Estimates from a network trained on simulations for materials that may not exist:

With ML-r²SCAN+rVV10, we obtain for monoclinic TaSeI₃ in #5 a vibrational free energy F_vib at T = 298 K of -63 meV atom⁻¹.